Estimates for ideal, clean interfaces

ML-predicted r²SCAN+rVV10 predicts that a B2 TiRe(100)/AlB2-type ThNi2(0001) stack has a work of interfacial separation of 5.5 J m⁻².

ML-predicted r²SCAN+rVV10 predicts that a C15 MgCu2(110)/rhombohedral CuAlO2(01-12) stack (remark: this method failed a lab check: work of separation) has a work of interfacial separation of 1.2 J m⁻².